These calculated values have been blurred a little, so none is exact

[approximate HSE06] monoclinic hafnium oxide, sulfur–lutetium complex (SO–LuHf) (remark: a level of Lu_Hf–S_O may be missing): (+3/+1) CTL above the VBM = 1.53 eV